A fitted model's guesses for known or invented materials (not simulated directly)

When amorphous Al30Hf27Si25Zr18 oxynitride with 9% N is calculated with ML-DFT-r2SCAN (remark: a learned potential made the glass), the dielectric constant κ (static) is 12.5.

When melt-quenched amorphous Nb-Hf-O (cation ratio Nb:Hf = 52:48) is calculated with ML-DFT-r2SCAN (remark: a learned potential made the glass), the dielectric constant κ (static) is 20.3.

We ran ML-DFT-r2SCAN on melt-quenched amorphous Si₁₉.₇Mg₁₄.₁Zr₃.₂La₃.₂O₄₉.₆N₁₀.₂ (remark: a learned potential made the glass) and found that its dielectric constant κ (static) is 10.1.

When melt-quenched amorphous Ti/Nb-doped SiO₂ (15 cation % Ti and 8 cation % Nb) is calculated with ML-DFT-r2SCAN (remark: a learned potential made the glass), the dielectric constant κ (static) is 5.30.

When melt-quenched amorphous Si₂₆.₉Al₆.₁W₄.₉O₃₁.₁N₃₁.₁ is calculated with ML-DFT-r2SCAN (remark: a learned potential made the glass), the dielectric constant κ (static) is 8.1.

When melt-quenched amorphous Zn-Si-W-O (cation ratio Zn:Si:W = 62:26:12) is calculated with ML-DFT-r2SCAN (remark: a learned potential made the glass), the dielectric constant κ (static) is 9.9.

When amorphous Sb47Ge38Te15 is calculated with ML-DFT-r2SCAN (remark: a learned potential made the glass), the dielectric constant κ (static) is 36.4.

We ran ML-DFT-r2SCAN on amorphous Si84Mo16 oxynitride with 76% N (remark: a learned potential made the glass) and found that its dielectric constant κ (static) is 9.8.